* Mn3O2 (R-3m): ML-r²SCAN bulk modulus 117 GPa
* zinc metatitanate (ZnTiO3) (Imma), Ti_Zn + Zn_Ti antisite pair, charge: 0: ML-r2SCAN+U energy required to interchange two atoms on nearby lattice sites 0.5 eV